Estimated by a model fitted to DFT

* TmIn₃(111) on a ZrW₂(111) substrate: surrogate r2SCAN+rVV10 work of separation W_sep 3.74 J m⁻²
* Pd₂Si(0001) on a SrIn₂O₄(100) substrate: surrogate r2SCAN+rVV10 (remark: this method failed a lab check: work of separation) work of separation W_sep 2.39 J m⁻²
* Fm-3m ScB12(100) on I-43d Sc4C3(100): surrogate r2SCAN+rVV10 (remark: this method failed a lab check: work of separation) work of separation W_sep 3.63 J m⁻²
* I4/mmm MoSi2(110) on I4/mmm Pr2O2Te(103): surrogate r2SCAN+rVV10 (remark: this method failed a lab check: work of separation) work of separation W_sep 1.37 J m⁻²
* LaMg₃(111) on a LuS(100) substrate: surrogate r2SCAN+rVV10 work of separation W_sep 1.25 J m⁻²
* MgPd(100) on a BeS(100) substrate: surrogate r2SCAN+rVV10 (remark: this method failed a lab check: work of separation) work of separation W_sep 1.49 J m⁻²
* P-31c Ti3O(0001) on Pm-3m FeNi3(111): surrogate r2SCAN+rVV10 work of separation W_sep 5.43 J m⁻²
* Bi₂Ti₄O₁₁(100) on a SrNb₆O₁₆(010) substrate: surrogate r2SCAN+rVV10 work of separation W_sep 0.84 J m⁻²
* I4/mcm Hf2Ge(211) on P4/mmm BaNb7O9(001): surrogate r2SCAN+rVV10 work of separation W_sep 1.66 J m⁻²
* Pm-3m NdZn(110) on Fddd Sc2S3(001): surrogate r2SCAN+rVV10 (remark: this method failed a lab check: work of separation) work of separation W_sep 1.62 J m⁻²
* P4/mbm Ta3B2(110) on Pnma BaCu2Se2(001): surrogate r2SCAN+rVV10 (remark: this method failed a lab check: work of separation) work of separation W_sep 3.16 J m⁻²
* P63/mmc SrAgP(0001) on Fm-3m SrSe(100): surrogate r2SCAN+rVV10 work of separation W_sep 0.53 J m⁻²
* Ag₃Sn(100) on a Ca₃WO₆(101̄) substrate: surrogate r2SCAN+rVV10 (remark: this method failed a lab check: work of separation) work of separation W_sep 0.79 J m⁻²
* I41md TaP(001) on Pm-3m TiRe(110): surrogate r2SCAN+rVV10 work of separation W_sep 5.25 J m⁻²
* Cr₃C(010) on a PbI₂(0001) substrate: surrogate r2SCAN+rVV10 (remark: this method failed a lab check: work of separation) work of separation W_sep 1.11 J m⁻²
* Al(100) on a FeSe₂(101) substrate: surrogate r2SCAN+rVV10 (remark: this method failed a lab check: work of separation) work of separation W_sep 1.14 J m⁻²
* I4/mmm NbPd3(001) on Pm-3n V3Sn(100): surrogate r2SCAN+rVV10 work of separation W_sep 4.13 J m⁻²
* Ce(001) in contact with aluminium diboride-structured YB₂(101̄1): surrogate r2SCAN+rVV10 (remark: this method has passed no lab check, and failed one on pairs that react) work of separation W_sep 2.53 J m⁻²
* P63/mmc Ta2AlC(0001) on Fm-3m Pt(100): surrogate r2SCAN+rVV10 work of separation W_sep 6.97 J m⁻²
* Ag₂SiS₃(101̄) on an ε-GaSe(0001) substrate: surrogate r2SCAN+rVV10 work of separation W_sep 0.26 J m⁻²
* PrHg(110) on an Ag(100) substrate: surrogate r2SCAN+rVV10 work of separation W_sep 1.91 J m⁻²
* Pm-3m Ti3InN(100) on P42/mnm ZnF2(100): surrogate r2SCAN+rVV10 (remark: this method failed a lab check: work of separation) work of separation W_sep 1.71 J m⁻²
* trigonal GeO₂(101̄0) on a TiO₂(101) [I4₁/amd] substrate: surrogate r2SCAN+rVV10 work of separation W_sep 2.06 J m⁻²
* LiTl(100) on a NbO(100) substrate: surrogate r2SCAN+rVV10 work of separation W_sep 1.84 J m⁻²
* VTc(100) on a LiF(100) substrate: surrogate r2SCAN+rVV10 (remark: this method failed a lab check: work of separation) work of separation W_sep 0.45 J m⁻²
* Fm-3m Co2MnSi(111) on Fm-3m NiSi2(111): surrogate r2SCAN+rVV10 work of separation W_sep 4.91 J m⁻²
* YGa₂(0001) on an Al(110) substrate: surrogate r2SCAN+rVV10 work of separation W_sep 2.21 J m⁻²
* CrB₄(001) on an Al(111) substrate: surrogate r2SCAN+rVV10 work of separation W_sep 2.94 J m⁻²
* AlInN₂(010) [wurtzite (10-10)] on a Rb₂P₃(111) substrate: surrogate r2SCAN+rVV10 work of separation W_sep 0.74 J m⁻²
* P3121 GeO2(10-10) on Cmc21 Zn2PN3(100): surrogate r2SCAN+rVV10 work of separation W_sep 2.41 J m⁻²
* NiSb(101̄1) on a NbB₂(112̄0) substrate: surrogate r2SCAN+rVV10 work of separation W_sep 3.46 J m⁻²
* HfSiS(001) on an YCo₅(0001) substrate: surrogate r2SCAN+rVV10 work of separation W_sep 2.07 J m⁻²